ML-r2SCAN predicts that Ag4W5S17 [P-1] has a mean κ_lat at 300 K with no phonon–isotope scattering (r2SCAN phonon BTE) of 1.76 W/mK. ML-r²SCAN+rVV10 gives BaY2Nd2O [P4/mmm] a ΔE_f of -1.00 eV per atom. ML-r²SCANh predicts that Ca2SbN3 [C2/m] has a ΔE_f of -0.70 eV per atom. ML-r²SCAN+rVV10 gives a R-3c Zr3O(0001)/P213 RuGe(100) stack (remark: this method failed a lab check) a W_sep of 4.64 J/m2.